Machine-learning estimates, not calculations

compound & symmetry & system & functional & result \\
\hline
β-Ga2O3 & - & complex of Re at a site normally held by Ga and the K_i defect at nearest-neighbour separation & ML-predicted HSE06 & fixed-charge binding energy for Re_Ga(0) + K_i(+1) → Re_Ga–K_i(+1) 0.11 eV \\
4H-carborundum & - & complex of substitutional Be on the Si site and the vanadium interstitial & ML-predicted HSE & pairing energy for n-type limit, E$_{F}$ = E$_{c}$ (> 0 is attractive) 1.46 eV \\
HfO2 & Pca21 & O at an interstitial site next to the Y_Hf substitutional defect & ML-predicted HSE06 & fixed-charge binding energy (q = -3) 0.12 eV \\